At the ML-r²SCAN level, rhombohedral Os2Pt3 [#166] shows an interband imaginary permittivity ε″ at 0.5 eV of 207.

At the ML-r2SCAN+U level, Ga2Co3Cu3Bi2Se6O30 [C2/c] shows an estimated ∂Eg/∂(ln V) of 0.03 eV.

At the ML-r2SCAN+U level, tetragonal YLiO2 [#123] shows a cv at 298 K of 0.640 kJ/(kg K).

According to ML-r²SCAN, tetragonal PrMg8Zn4 [#139] has a cohesive energy of 1.95 eV atom⁻¹.